K₄PaU₃O₁₂ (#12)
functional: ML-r2SCAN+U
hole eff. mass: 37 m_e

CsYCdSe₃ (#63)
functional: ML-r2SCAN
hole eff. mass: 0.81 m_e

CuFeGaRhO₅ (#156)
functional: ML-r2SCAN+U
hole eff. mass: 5.0 m_e

C₃H₃O₃N₃ (#15)
functional: ML-r2SCAN+rVV10
hole eff. mass: 5.3 m_e